ML-r²SCAN predicts that 6H-SiC (0001) with a VIr3 overlayer has an interfacial energy per unit area (γ_int) of 1.09 J/m².
ML-r2SCAN+U predicts that BaNb2O6 (C2/c) has a predicted energy band gap of 3.57 eV.
ML-r2SCAN+rVV10 with HSE06 band edges predicts that TlI (010) on GeAsSe (001) has a hole barrier from TlI into GeAsSe of 0.70 eV.
ML-r²SCAN predicts that the Zr-Rh-Pd-Zn compound ZrRhPdZn (F-43m, No. 216) has a compression modulus of 169 GPa.
ML-r2SCAN+rVV10 predicts that FeW2N2S2 (2L) (remark: this method failed a lab check) has a separation energy per unit area of 0.359 J/m².
ML-r²SCAN gives the La-Cr-Pt-Zn compound LaCrPt4Zn2 (P4/mmm, No. 123) a predicted energy band gap of 0.00 eV.
ML-r²SCAN predicts that Y3SbSe3 (I4132, No. 214) has a compression modulus of 48.7 GPa.
ML-DD-RSH-CAM predicts that an aluminum atom occupying a titanium lattice site (AlTi) in hafnium titanium oxide HfTiO4 (P2/c, No. 13) (remark: further charges may be stable) has a charge-state transition level (1+/0) referenced to the VBM of 1.28 eV.
ML-r²SCAN predicts that the Hf-Ta-Pb-Bi compound Hf3TaPbBi3 (R3, No. 146) has a heat of formation of -0.06 eV/atom.
ML-r2SCAN+rVV10 gives GeMoO4 (P3121, No. 152) a predicted energy band gap of 1.92 eV.
ML-r2SCAN+rVV10 gives CoI2 (2L) (remark: this method failed a lab check) a separation energy per unit area of 0.217 J/m².
ML-r²SCAN predicts that the scandium indium nitride ScIn4N5 (Cmc21, No. 36) has a static dielectric constant ε_0 of 12.7.
ML-r2SCAN and r2SCAN+rVV10 predicts that the protactinium chloride PaCl5 (C2/c, No. 15) has an optical dielectric constant of 3.33.
ML-r2SCAN with HSE06 band edges predicts that an antimony atom occupying a tin lattice site (SbSn) in copper cadmium tin sulfide Cu2CdSnS4 (I-42m, No. 121) (remark: further charges may be stable) has a charge-state transition level (0/1−) referenced to the VBM of 1.06 eV.
ML-r²SCAN predicts that Sc2Pd3Cu3 (Pmmm) has a plasma frequency of 3.98 eV.
an ML model of a dielectric-dependent hybrid + SOC gives the junction between Na0.5Ag0.5NbO3 and LaAlO3 on a (001) LSAT substrate (remark: this method failed a lab check) an electron barrier from Na0.5Ag0.5NbO3 into LaAlO3 of 2.27 eV.